Fe9(OH)27·5H2O [P1] | ML-r2SCAN+U | elastic shear modulus 30.1 GPa
La dissolved in Al at 700 K | ML-r2SCAN meta-GGA | free energy of solute segregation to grain boundaries -1.80 eV